Crystal & Space group & Functional & Result \\
\hline
Sr2CdGe2O7 & P21/m & ML-r2SCAN & energy of the next conduction band above the lowest one 1.61 eV \\
rhombohedral Zr4BiLa3O14 & R-3m & ML-r2SCAN & Pugh's ductility index (B/G) 1.96 \\
Zr5Al3C(10-10)/ZrGe(001) interface, coincidence cell 2 & - & ML-r2SCAN+rVV10 & contact potential difference 0.87 eV \\
monoclinic Y4Sb2PS & P2/m & ML-r2SCAN+rVV10 & longitudinal speed of sound 5.24 km/s \\